# Learned estimates of DFT results for possibly hypothetical materials (not calculations)

Q: What does ML-r2SCAN give for the neutral N vacancy (VN) in Nb4C2N (I4/mmm) (in the nitrogen-rich limit)?
A: The formation energy is 2.53 eV.

Task: estimate the ML-r2SCAN+rVV10 with HSE06 band edges result for the Zn (0001)/1L-BiOI contact (remark: this method failed a lab check).
Answer: n-SBH -0.33 eV

Q: What does ML-HSE06 with spin–orbit coupling give for the In0.5625Ga0.4375As/InAs interface, pseudomorphic on InP(110) (remark: this method failed a lab check)?
A: The valence band offset ΔE_v (positive if lower in InAs) is -0.18 eV.

Task: estimate the ML model of a learned potential result for Si0.81Ti0.19O1.687N0.209 glass.
Answer: volumetric mass density 2.48 g/cc

Task: estimate the ML-r2SCAN+U result for a neutral O vacancy in MnNi2O4 (Fd-3m) (O-rich).
Answer: formation energy 3.71 eV

Task: estimate the ML-r2SCAN+rVV10 result for Si(SeO4)2 (C2/c).
Answer: B_0 24.2 GPa

Q: What does ML-r2SCAN give for the (100) BaHgO2 surface (Pnma)?
A: The E_surf is 0.49 J m-2.

Task: estimate the ML-PBEsol result for ordered Ba1.5Sr0.5Si (P2_1/m).
Answer: modulus of elasticity in shear 13.5 GPa

Q: What does ML-r2SCAN give for In5Ga3Sb3Pt2 (Cmcm)?
A: The estimated E_gap is 0.00 eV.

Q: What does an ML model of a dielectric-dependent hybrid with spin–orbit coupling give for AgNbO3/PbTiO3 on CaTiO3(001) (remark: this method failed a lab check)?
A: The valence band offset ΔE_v (positive if lower in PbTiO3) is -0.21 eV.

Q: What does ML-r2SCAN give for Sr2SiO4 (P6_3/m)?
A: The electronic contribution to the dielectric constant is 2.86.

Task: estimate the ML-r2SCAN result for Ba2XeO6 (Fm-3m).
Answer: estimated E_gap 2.35 eV

Q: What does ML-r2SCAN+U+rVV10 give for EuWF6 (C2/m)?
A: The plasma energy ħω_p is 0.52 eV.

Q: What does ML-r2SCAN+rVV10 give for Ca(111) on Al2O3(0001) (corundum structure) (remark: this method failed a lab check)?
A: The work of separation is 1.61 J m-2.

Q: What does ML-r2SCAN give for Y3AgAu2Zn2In (Amm2)?
A: The plasma energy ħω_p is 3.91 eV.

Q: What does ML-r2SCAN+rVV10 with HSE06 band edges give for a film of PrMg (110) on Ag2MoO4 (111) (remark: this method failed a lab check; 4f levels left out)?
A: The n-SBH is 0.97 eV.

Q: What does ML-r2SCAN+rVV10 with HSE06 band edges give for a film of TiSi2 (001) (Cmcm) on hexagonal MoTe2 (0001) (remark: this method failed a lab check)?
A: The n-SBH is 0.35 eV.

Q: What does ML-HSE06 give for 59.4MgO-36.5SiO2-4.2Al2O3 glass (mol%) (remark: a learned potential made the glass)?
A: The estimated bandgap with tail states is 5.20 eV.

Q: What does ML-r2SCAN+rVV10 with HSE06 band edges give for Be vacancy in Be2GeTe4 (I-4) (remark: further charges may be stable)?
A: The (1+/0) charge transition level above the VBM is 0.05 eV.

Task: estimate the ML-r2SCAN+rVV10 result for Y4NCl5 (C2/m).
Answer: formation energy -2.24 eV per atom

Task: estimate the ML-r2SCAN result for NaZn3 (Pm-3m) (remark: without LO-TO splitting).
Answer: highest optical phonon frequency at Γ 206 1/cm

Q: What does ML-r2SCAN give for Sr4Bi2AsPO12 (Imm2)?
A: The optical dielectric constant calculated with r2SCAN is 3.95.

Task: estimate the ML-HSE06 result for Si0.65Sc0.35O1.691N0.089 glass (remark: a learned potential made the glass).
Answer: estimated bandgap with tail states 4.99 eV

Q: What does ML-r2SCAN+rVV10 give for the Ti (0001)/1L-GaS contact?
A: The work of adhesion W_adh for rigid separation is 5.99 J m-2.